Compound & Space group & System & Functional & Remark & Result \\
\hline
Mg15Sc4Ta3Zn2Cu16 & Cm & - & ML-DFT (r2SCAN) & - & plasma frequency 2.89 eV \\
GaAs–Si₀.₅₆₂₅Ge₀.₄₃₇₅ heterointerface grown on Ge(110) & - & - & ML-HSE06 with spin–orbit coupling & this method failed a lab check & electron barrier from the first layer into the second -0.17 eV \\
Zr2Pd12P7 & P-6 & Zr and Pd on each other's sites, charge: 0 & ML-DFT (r2SCAN) & - & energy to exchange two nearby atoms 1.30 eV \\
a-Nb₀.₇₄Ti₀.₂₆OxNy (N/(N+O) = 0.3) & - & - & ML-r²SCAN with HSE06's shift & a learned potential made the glass; this method failed a lab check & predicted Tauc gap 3.15 eV \\
Rb2TcO4 & I4/mmm & - & ML-DFT (r2SCAN) & - & predicted band gap 0.00 eV \\
Er₄CdS₇ & Cm, monoclinic & - & ML-hybrid DFT (HSE06) & 4f levels left out & predicted band gap 1.86 eV \\
MgRhIrS₄ & Imma, orthorhombic & (013) facet, from the bulk band edges & ML-DFT (r2SCAN) & - & ionization energy 5.20 eV \\
film of HfC(100) (Fm3̄m) on CaZrO₃(010) (Pnma) & - & - & ML-r²SCAN+rVV10 with HSE06 band edges & this method failed a lab check & electron barrier 2.26 eV \\
a-Bi₃₁In₇Sb₁₂Se₅₀ & - & - & ML-r²SCAN+rVV10 & a learned potential made the glass & formation energy -0.30 eV/atom \\
In₀.₅Ga₀.₅P–InAs heterointerface grown on GaAs(110) & - & - & ML-HSE06 with spin–orbit coupling & this method failed a lab check & hole barrier from the first layer into the second -0.88 eV \\
AlN(0001̄) with a LuSi overlayer & - & - & ML-r²SCAN with HSE06 band edges & this method failed a lab check & electron barrier 2.58 eV \\
amorphous Si40La32Pb28 oxide & - & - & ML-DFT (r2SCAN) & a learned potential made the glass & static dielectric constant 15.5 \\